Machine-learning estimates, not calculations

Compound; Space group; System; Theory; Pair binding energy (Cd_Hf(+1) + Sc_Hf(0) → Cd_Hf–Sc_Hf(+1)) [eV]
monoclinic HfO2; P21/c; Sc substituting for Hf immediately neighbouring a single Cd atom replacing Hf; estimated HSE06; 0.68